# ML estimates for possibly hypothetical materials (not calculations)

YLiH₄ (No. 88) (temperature: 300) was studied in ML-r2SCAN meta-GGA, where its κL (avg., isotopically pure, 300 K, r2SCAN-BTE) equals 8 W m-1 K-1.
Within ML-r2SCAN+rVV10, Sr2AgCl6 (P21/c) (at 300 K) is found to have a lattice thermal conductivity κl in the absence of isotopic disorder of 0.8 W m-1 K-1.